# Approximate values from a learned model for materials that may not exist

Calculations on Ga3 Ge2 O14 Sb1 Sr3 in No. 150 with ML-DFT-r2SCAN yield an εs of 12.2.

With ML-r²SCAN+rVV10, we obtain for O4 Rb2 Sr1 Th1 in No. 10 an estimated Eg of 3.51 eV.

Calculations on P6_3/mmc V2AlC(0001)/Pnma GdScO3(110) with ML-r²SCAN+rVV10 with HSE06 band edges (remark: this method failed a lab check; 4f levels left out) yield an n-type barrier height of 2.19 eV.

Calculations on the (10-12) surface plane of Fe1 Hf1 Sn1 in No. 194 with ML-DFT-r2SCAN yield a surface formation energy of 1.32 J m⁻².

With ML-r²SCAN+rVV10, we obtain for glassy W0.97Lu0.03Ox (remark: a learned potential made the glass) a ρ of 5.42 g/cm^3.

With ML-r²SCAN+rVV10, we obtain for Ir(001) on Si2N2O(110) (sinoite structure) (remark: this method failed a lab check) a work of separation (WoS) of 2.47 J m⁻².

Calculations on monolayer arsenene on HfTe2 with ML-r²SCAN+rVV10 yield an unrelaxed W_sep of 0.22 J m⁻².

Calculations on Al6 Ge1 Hf5 O23 Ti1 in No. 187 with ML-DFT-HSE06 yield an estimated Eg of 4.26 eV.

Calculations on the (01-15) surface of Ti6C5Sb in R3m with ML-RPBE yield an adsorption energy of atomic oxygen at the GGA-RPBE level of -1.58 eV.

Calculations on the (132) surface plane of B1 Rb7 Se20 in No. 8 with ML-r²SCAN+rVV10 yield a surface formation energy of 0.25 J m⁻².

Calculations on In0.1875Ga0.8125Sb/Hg0.4375Mg0.5625Se on AlAs0.25Sb0.75(001) with ML-HSE06 + SOC (remark: this method failed a lab check) yield a band offset VBM(In0.1875Ga0.8125Sb) − VBM(Hg0.4375Mg0.5625Se) of 1.60 eV.

Calculations on the (001) surface plane of Ga3 In4 K1 in No. 123 with ML-DFT-r2SCAN yield a surface formation energy of 0.54 J m⁻².

Calculations on the Zr2Rh/diamond(100) interface with ML-DFT-r2SCAN yield a γ_int of 2.79 J m⁻².

Calculations on glassy silicon yttrium oxynitride (Si0.96Y0.04O1.644N0.224) with ML-DFT-r2SCAN (remark: a learned potential made the glass) yield a formation energy of -2.67 eV per atom.

With ML-DFT-r2SCAN, we obtain for the (010) surface plane of Be2 F29 Sn1 Y7 in No. 55 (from the bulk band edges) an ionization energy of 10.19 eV.

With ML-DFT-r2SCAN, we obtain for Co1 Ga1 Ni1 Zr1 in No. 216 a K0 of 161 GPa.

Calculations on Ag1 In2 P1 Se2 in No. 119 with ML-r²SCAN+rVV10 yield a K0 of 59 GPa.

Calculations on TiB2 on Ge(111) with ML-DFT-r2SCAN yield a γ_int of 2.16 J m⁻².

With an ML model of a dielectric-dependent hybrid + SOC, we obtain for the β-(Al0.25Ga0.75)2O3/β-Al0.5In0.25Ga1.25O3 heterojunction on a (001) β-In0.25Ga1.75O3 substrate (remark: this method failed a lab check) a band offset VBM(β-Al0.5Ga1.5O3) − VBM(β-Al0.5In0.25Ga1.25O3) of 0.00 eV.

Calculations on Mg3 Te4 Tl2 in No. 164 with ML-r²SCAN+rVV10 yield an E_form of -0.76 eV per atom.

Calculations on Sc2 V3 Zn1 in No. 164 with ML-DFT-r2SCAN yield a plasma energy ħω_p of 1.88 eV.

With ML-DFT-r2SCAN, we obtain for C1 V3 Zr3 in No. 227 (remark: without LO-TO splitting) a highest phonon wavenumber at q = 0 (without LO–TO splitting) of 555 cm-1.

With an ML model of the study of adsorption in HSE06 (starting from r²SCAN's structures), we obtain for the (102) surface plane of Ag2 Sn1 Sr5 in No. 140 a NH3 adsorption energy (HSE06) of -0.74 eV.

With ML-DFT-r2SCAN, we obtain for the (10-10) surface plane of Mn1 W3 in No. 166 a surface formation energy of 3.24 J m⁻².